Estimates, from a fitted model

# ML-estimated high-frequency dielectric constant; ML-estimated band-gap energy [eV]
Eu4CuS6: 7.8 1.43
GaAs0.99N0.01: 11.0 1.31
RbFe2BiO5: 5.1 1.79
SnCl4: 2.90 4.64
Al0.64In0.13Ga0.092B0.138N: 4.48 4.26
Fe2.59Ga0.41O4: 5.6 1.77
Al0.6In0.4Sb: 11.5 1.27
Na0.6Rb1.4SiO3: 2.44 6.03
CaAg2O2: 5.3 2.66
SrFe2Se3: 7.9 0.32
Ca(SrN)2: 5.5 1.82
KBi3Se5: 15.0 0.48
Sm2AgO4: 6.5 1.29
TbYO3: 3.87 5.41
triclinic In2WO6 (P-1): 4.67 3.42
MgNd2GeO6: 4.02 5.15
Y2InN3: 7.1 2.19
ZnTe0.94Se0.06: 7.2 2.20
Zn2Ge5O12: 3.21 4.74
YPrO3: 4.17 5.32
Fe0.14Ni0.86O: 5.1 3.72
Zn0.25Ca0.75O: 3.63 5.10
Sn2Sb2Te4S: 33.1 0.57
CaBaTi2N4: 7.0 1.69
K2Cd2HI6Br: 3.63 3.46
In2Mn0.95Cd0.05NiO6: 5.8 1.60
SrO3H4: 2.61 6.30
Tb11S4O26: 3.47 5.58
lead monobromide: 7.1 1.33
caesium dicyanamide: 2.51 5.47
cubic In0.672Al0.168Te (Fm-3m): 10.8 0.75
ZnCu2Si0.5Ge0.5Te4: 11.1 0.92